{"compound": "glassy boron hafnium lanthanum oxynitride (Hf/(B+Hf+La) = 0.28, La/(B+Hf+La) = 0.25, N/(N+O) = 0.32)", "method": "ML-r²SCAN+rVV10", "remark": "a learned potential made the glass", "Young's modulus [GPa]": 90}
{"compound": "glassy aluminum magnesium oxynitride (Mg/(Al+Mg) = 0.34, N/(N+O) = 0.65)", "method": "ML-r²SCAN+rVV10", "remark": "a learned potential made the glass", "Young's modulus [GPa]": 179}
{"compound": "glassy Si₀.₆₇P₀.₂₄Al₀.₀₉O₂.₀₇₅", "method": "ML-r²SCAN+rVV10", "remark": "a learned potential made the glass", "Young's modulus [GPa]": 63}
{"compound": "glassy Zn₀.₄₃Ga₀.₂₇In₀.₁₆Sn₀.₁₄O₁.₃₅₅", "method": "ML-r²SCAN+rVV10", "remark": "a learned potential made the glass", "Young's modulus [GPa]": 107}